# Predictions of a model fitted to DFT for real and hypothetical materials (not calculations)

With ML-HSE06, we obtain for amorphous Al82Mg18 oxynitride with 19% N (remark: a learned potential made the glass) a predicted bandgap energy with band tails included of 3.96 eV. With ML-HSE06, we obtain for glassy As22Se42Si18Te18 (remark: a learned potential made the glass) a predicted energy gap excluding band tails of 2.14 eV. Calculations on glassy As22Ge14S33Si13Te18 with ML-HSE06 (remark: a learned potential made the glass) yield a predicted energy gap excluding band tails of 2.01 eV. With ML-r2SCAN, we obtain for glassy Y0.49Si0.45Ti0.06OxNy (N/(N+O) = 0.07) (remark: a learned potential made the glass) a predicted bandgap energy with band tails included of 3.23 eV. With ML-r2SCAN, we obtain for amorphous Si88Mg12 oxynitride with 18% N (remark: a learned potential made the glass) a predicted bandgap energy with band tails included of 3.88 eV. With ML-r2SCAN, we obtain for glassy Si0.63Sr0.14Ti0.12Sc0.11OxNy (N/(N+O) = 0.23) (remark: a learned potential made the glass) a predicted bandgap energy with band tails included of 2.51 eV. Calculations on amorphous Si28Te72 with ML-r2SCAN+D3 (remark: a learned potential made the glass) yield a predicted energy gap excluding band tails of 1.32 eV. Calculations on glassy As20Ge8Se57Te15 with ML-HSE06 (remark: a learned potential made the glass) yield a predicted energy gap excluding band tails of 2.00 eV. With ML-r2SCAN+D3, we obtain for glassy Se23Si77 (remark: a learned potential made the glass) a predicted energy gap excluding band tails of 1.69 eV. Calculations on amorphous Si43Y29Al28 oxide with ML-HSE06 (remark: a learned potential made the glass) yield a predicted bandgap energy with band tails included of 5.69 eV. With ML-HSE06, we obtain for glassy Sr0.63Si0.37OxNy (N/(N+O) = 0.08) (remark: a learned potential made the glass) a predicted bandgap energy with band tails included of 4.13 eV. Calculations on glassy Ti0.5Sr0.26Si0.24O1.74 with ML-HSE06 (remark: a learned potential made the glass) yield a predicted bandgap energy with band tails included of 4.43 eV. With ML-HSE06, we obtain for glassy Si0.82Y0.18OxNy (N/(N+O) = 0.19) (remark: a learned potential made the glass) a predicted bandgap energy with band tails included of 4.82 eV. With ML-HSE06, we obtain for glassy As7Ge16S58Se19 (remark: a learned potential made the glass) a predicted energy gap excluding band tails of 2.87 eV. Calculations on glassy Ge0.79Ta0.21OxNy (N/(N+O) = 0.33) with ML-r2SCAN (remark: a learned potential made the glass) yield a predicted bandgap energy with band tails included of 2.49 eV. With ML-r2SCAN+D3, we obtain for amorphous Ga23S77 (remark: a learned potential made the glass) a predicted energy gap excluding band tails of 1.67 eV. With ML-r2SCAN, we obtain for glassy Si0.58Sr0.29Ti0.13OxNy (N/(N+O) = 0.22) (remark: a learned potential made the glass) a predicted bandgap energy with band tails included of 2.49 eV. With ML-HSE06, we obtain for glassy Ga0.66Al0.34OxNy (N/(N+O) = 0.2) (remark: a learned potential made the glass) a predicted bandgap energy with band tails included of 3.57 eV. With ML-HSE06, we obtain for glassy Si0.77Ta0.23OxNy (N/(N+O) = 0.12) (remark: a learned potential made the glass) a predicted bandgap energy with band tails included of 3.88 eV. Calculations on glassy Mg0.53Al0.35Si0.12O1.295 with ML-HSE06 (remark: a learned potential made the glass) yield a predicted bandgap energy with band tails included of 4.84 eV. Calculations on glassy Ge6S6Sb15Se73 with ML-r2SCAN+D3 (remark: a learned potential made the glass) yield a predicted energy gap excluding band tails of 1.31 eV. Calculations on amorphous Si19Te65Se16 with ML-r2SCAN+D3 (remark: a learned potential made the glass) yield a predicted energy gap excluding band tails of 1.20 eV. With ML-r2SCAN+D3, we obtain for amorphous S21As15Se64 (remark: a learned potential made the glass) a predicted energy gap excluding band tails of 1.75 eV. Calculations on amorphous Sb10Ga4S64Se22 with ML-HSE06 (remark: a learned potential made the glass) yield a predicted energy gap excluding band tails of 2.15 eV. With ML-HSE06, we obtain for amorphous Se60Y33Sc7 oxynitride with 36% N (remark: a learned potential made the glass) a predicted bandgap energy with band tails included of 3.46 eV. Calculations on glassy Si0.51Ti0.44Sr0.05O1.95 with ML-HSE06 (remark: a learned potential made the glass) yield a predicted bandgap energy with band tails included of 4.48 eV. With ML-HSE06, we obtain for glassy Ta0.45Si0.36Al0.19OxNy (N/(N+O) = 0.37) (remark: a learned potential made the glass) a predicted bandgap energy with band tails included of 3.35 eV. With ML-HSE06, we obtain for glassy As16Ge40S27Se17 (remark: a learned potential made the glass) a predicted energy gap excluding band tails of 1.92 eV. Calculations on glassy Ge38Si55Te7 with ML-r2SCAN+D3 (remark: a learned potential made the glass) yield a predicted energy gap excluding band tails of 1.50 eV. Calculations on glassy Mg0.4Ta0.38Si0.22O1.79 with ML-HSE06 (remark: a learned potential made the glass) yield a predicted bandgap energy with band tails included of 5.04 eV. With ML-HSE06, we obtain for amorphous S88Y12 oxide (remark: a learned potential made the glass) a predicted bandgap energy with band tails included of 5.51 eV. Calculations on amorphous As80Ti20 oxide with ML-r2SCAN (remark: a learned potential made the glass) yield a predicted bandgap energy with band tails included of 3.10 eV.